Estimates for ideal, clean interfaces

According to ML-predicted r2SCAN+rVV10, a GaSb (100) [F-43m]/LiAlSi (100) [F-43m] junction has a work of separation of 2.41 J/m².

According to ML-predicted r2SCAN+rVV10, a MgH2 (110) [P42/mnm]/GeTe (11-20) [R3m] junction has a work of separation of 0.39 J/m².

According to ML-predicted r2SCAN+rVV10, a TaN (100) [Fm-3m]/SrPd2 (110) [Fd-3m] junction has a work of separation of 1.95 J/m².

According to ML-predicted r2SCAN+rVV10, a Ta3B2 (110) [P4/mbm]/Au (111) [Fm-3m] junction has a work of separation of 4.18 J/m².

According to ML-predicted r2SCAN+rVV10, a Th (100) [Fm-3m]/Nb5N6 (10-10) [P63/mcm] junction has a work of separation of 4 J/m².

At the ML-predicted r2SCAN+rVV10 level, a NiSi2 (111) [Fm-3m]/Os (0001) [P63/mmc] junction shows a work of separation of 3.95 J/m².

According to ML-predicted r2SCAN+rVV10, a PdHg (110) [P4/mmm]/CoSi (110) [P213] junction has a work of separation of 2.44 J/m².

According to ML-predicted r2SCAN+rVV10, a FeCo (110) [Pm-3m]/Li3NbO4 (110) [I-43m] junction (remark: this method failed a lab check: work of separation) has a work of separation of 1.12 J/m².